These calculated values have been blurred a little, so none is exact.

What does approximate r²SCAN with HSE06 band edges give for the p-type SBH of Co/AlGaAs2 (001) (remark: this method failed a lab check: a barrier's change between two contacts on one III–V crystal; this method failed a lab check: a barrier's change between two nitrides or other such compounds on Si or Ge)? 1.0 eV.
Density functional theory with approximate DFT-HSE06 puts the E_bind (Fermi level at the conduction band minimum, isolated defects minus complex) for the F_O-Ti_Hf complex in zircon-type HfSiO4 (remark: some electrons of F_O–Ti_Hf(-4) may be the host's own; the host may rearrange around F_O(-1)) at about -0.91 eV.
The short answer is that the approximate DFT-HSE06 conduction band lineup (Si0.5Ge0.5 measured from Ge) for the Si0.5Ge0.5/Ge(001) interface (remark: the alloy is an ordered stand-in) is about -0.30 eV.
The approximate DFT-HSE06 functional places the E_bind (H_i^{-1} + H_i^{+1} -> (H_i–H_i)^{0}, isolated defects minus complex) for the H_i-H_i complex in zinc-blende InP at 2.6 eV.
In approximate DFT-r2SCAN, the energy of segregation to the interface from within In0.5Al0.5As associated with Bi in place of As or P at the interface of In0.5Al0.5As on InP(001) (0.72×10¹⁴ per cm²) is about -0.15 eV.
Our approximate DFT-HSE06 estimate of the energy of partitioning from GaN into In0.25Ga0.75N for S incorporated on the N sublattice at the In0.25Ga0.75N-on-GaN(0001) interface (incorporated dose: 2.85x10^14 at/cm2) is -0.44 eV.
In approximate r²SCAN+rVV10 with HSE06 band edges, the valence band lineup (AlGaN2 measured from BeTe) associated with Pmc21 AlGaN2(100) [wurtzite (11-20)] on F-43m BeTe(110) is -1.56 eV.
The electron SBH shift that approximate HSE06 + spin-orbit coupling assigns to the Si/amorphous Co0.50Si0.50 interface (sample 1) with P in place of Si at site 3 of layer 1 (neighboring atoms: 4 Co and 2 Si) is about -0.13 eV.
